The following values are all machine-learning estimates of the named functional's results, rather than calculations or measurements. Some random noise has been added.

Within the surrogate hybrid DFT (HSE06) approximation, the pair binding energy (neutral pair from neutral constituents, energy cost of separating the pair) for Au on Ge's site next to H on Si's site in zinc-blende SiGe (F-43m, an ordered alloy) takes the value 1.27 eV.
In the case of the Ag_Si-Fᵢ associate in Si (silicon), the binding energy (positive if they attract) (between neutral defects) from surrogate hybrid DFT (HSE06) is 1.49 eV.
When interstitial lithium bound to the dopant-decorated vacancy S3V in Ge (remark: all defects neutral) is treated with surrogate hybrid DFT (HSE06), the stepwise interstitial binding energy is 2.1 eV.
With surrogate hybrid DFT (HSE06), the binding energy of the complex (> 0 is attractive) for neutral pair from neutral constituents for an O–O defect pair (O_{Si}–O_{Si}) in zinc-blende Si0.5Ge0.5 (compositionally ordered alloy) is about 0.9 eV.
The complex binding energy (neutral defects, > 0 is attractive) that surrogate hybrid DFT (HSE06) assigns to interstitial vanadium adjacent to cobalt substituting for silicon in zinc-blende SiGe (F-43m, no. 216, ordered alloy) is 2.38 eV.
Based on surrogate hybrid DFT (HSE06), the binding energy (positive if they attract) (between neutral defects) for the Sn_{Ge}-Cu_{Si} complex in zinc-blende SiGe (an ordered alloy) is estimated at 0.3 eV.
Using surrogate hybrid DFT (HSE06), we find that the binding energy for neutral pair from neutral constituents (> 0 is attractive) for a pair made of the vanadium interstitial and the Mn interstitial in Ge is 2.4 eV.
For lanthanum at a substitutional site adjacent to boron at a substitutional site (La_Si–B_Si) in silicon, the surrogate hybrid DFT (HSE06) pairing energy (positive if bound) for neutral pair from neutral constituents is 1.3 eV.
The cluster binding energy (isolated neutral vacancy and dopants minus the neutral cluster) for the Se2V complex in Si, according to surrogate hybrid DFT (HSE06), is 5.3 eV.
Density functional theory with surrogate hybrid DFT (HSE06) puts the interstitial detachment energy (cost of moving the added interstitial far from the cluster, all species neutral) for carbon at an interstitial site attached to a vacancy whose nearest neighbours include four Zn in Ge at 3.1 eV.
System: a vacancy whose nearest neighbours include two N in Si after capturing interstitial vanadium (remark: all defects neutral); functional: surrogate hybrid DFT (HSE06); interstitial trapping energy: about 2.18 eV.
Based on surrogate hybrid DFT (HSE06), the pair binding energy (neutral pair from neutral constituents, energy released on pairing) for the calcium–zinc complex (Ca_Ge–Zn_Ge) in diamond-cubic Ge is estimated at about 1.60 eV.
Next is a complex of one vacancy and two Si and two As on adjoining lattice sites in diamond-cubic Ge (Fd-3m), where surrogate hybrid DFT (HSE06) puts the full dissociation energy (cost of separating the cluster into a vacancy and individual dopants, all neutral) at 3.0 eV.
